Estimates, from a fitted model

For each compound: ML-estimated volume per atom V₀ [Å³]; ML-estimated characteristic Debye temperature [kelvins]; ML-estimated bulk modulus B [GPa]; ML-estimated coefficient of thermal expansion [10⁻⁶ K⁻¹]; ML-estimated Young's modulus [GPa]
Sr3GdNi6P7: 17.2, 326, 83, 13.5, 120
Ca<sub>3</sub>CuTi<sub>2</sub>O<sub>8</sub>: 11.5, 547, 142, 10.6, 180
K<sub>2</sub>Na<sub>2</sub>Cr<sub>2</sub>H<sub>6</sub>O<sub>3</sub>F<sub>10</sub>: 11.7, 372, 35.1, 24.4, 47
MgKAl<sub>2</sub>F<sub>9</sub>: 12.0, 539, 76, 13.4, 110
YbIr<sub>2</sub>ClO<sub>5</sub>: 13.6, 273, 113, 8.0, 120
MgH<sub>4</sub>Cs<sub>5</sub>N<sub>2</sub>O<sub>4</sub>: 19.5, 167, 19.3, 24.3, 24
SrK<sub>3</sub>N<sub>3</sub>O<sub>7</sub>: 17.3, 249, 23.6, 31.6, 28
KHf2YTl8Se10: 29, 138, 26.1, 17.1, 35